Te(10-10)/PbS(110), lattice match 3 / ML-r2SCAN+rVV10 (remark: this method failed a lab check) / separation work 0.38 J m-2
FeNi(100)/BaO2(110), lattice match 3 / ML-r2SCAN+rVV10 (remark: this method failed a lab check) / separation work 2.80 J m-2
Fm-3m Na2Se(110) on F-43m InP(110) / ML-r2SCAN+rVV10 (remark: this method failed a lab check) / separation work 0.78 J m-2
TiSi2(111) [Fddd]/PbTe(100) / ML-r2SCAN+rVV10 (remark: this method failed a lab check) / separation work 0.65 J m-2
HfSiO4(100)/Bi2Sn2O7(110) / ML-r2SCAN+rVV10 (remark: this method failed a lab check) / separation work 1.01 J m-2
FeNi(001)/ZnSe(100) / ML-r2SCAN+rVV10 (remark: this method failed a lab check) / separation work 2.20 J m-2
Th3P4(110)/orthorhombic BaTiO3(010) / ML-r2SCAN+rVV10 (remark: this method failed a lab check) / separation work 1.77 J m-2
I4/mmm Ba4As2O(001) on P63/mmc WS2(0001), fit 2 / ML-r2SCAN+rVV10 (remark: this method failed a lab check) / separation work 0.45 J m-2